Predictions of a model fitted to DFT.

- Pd₂Bi₉ (Pc, No. 7): ML-r²SCAN shear modulus 13.2 GPa
- NaGa₅S₇ (P2₁/m, No. 11): ML-r2SCAN+rVV10 predicted band gap 2.19 eV